Estimated by a model fitted to DFT

formula & system & functional & remark & transition level below conduction band (+1/0) [eV] \\
\hline
alpha-Al2O3 & Be on Al's site next to S on O's site & surrogate HSE06 & shallow levels aren't counted & 5.86 \\